# ML estimates for possibly hypothetical materials

ML-r²SCAN gives Zn6SiO8 (P-42m) a predicted band gap of 2.0 eV.
ML-r²SCAN+rVV10 gives Pd5VI2 (I4/mmm, tetragonal) a predicted band gap of 0.0 eV.
ML-r²SCAN gives Ce3Si (P6_3/mmc, hexagonal) a predicted band gap of 0.0 eV.
ML-r²SCAN gives HgCu3O4 (Pm-3n, cubic) a predicted band gap of 0.1 eV.
ML-r²SCAN gives ZrTa2Tl (P4/nmm, tetragonal) a predicted band gap of 0.0 eV.
ML-r²SCAN predicts that Ta5Ti2Fe9O30 (P2_1/m, monoclinic) has a predicted band gap of 1.4 eV.
ML-r²SCAN predicts that BiIn2TaO8 (Cmmm, orthorhombic) has a predicted band gap of 0.8 eV.
ML-r²SCAN+rVV10 predicts that RbAlP2Se6O (C2/m) has a predicted band gap of 1.8 eV.
ML-r²SCAN predicts that MnPd4B2 (P1) has a predicted band gap of 0.0 eV.
ML-r²SCAN gives Hf10Sc5Fe8Ni3Ru4 (Pm, monoclinic) a predicted band gap of 0.0 eV.
ML-r²SCANh predicts that BaPbHf2(BO3)4 (R32) has a predicted band gap of 5.5 eV.
ML-r²SCAN predicts that La2Sc2Zn13Cu12 (R3c, rhombohedral) has a predicted band gap of 0.0 eV.
ML-r²SCAN gives Np2Pt2In (P4/mbm, tetragonal) a predicted band gap of 0.0 eV.
ML-r²SCAN gives Zr2ZnSb3 (P-4m2, tetragonal) a predicted band gap of 0.0 eV.
ML-r²SCAN predicts that Cu5Be2S7 (Cc, monoclinic) has a predicted band gap of 0.0 eV.
ML-r²SCAN gives Ca5Cd2 (Ibam, orthorhombic) a predicted band gap of 0.0 eV.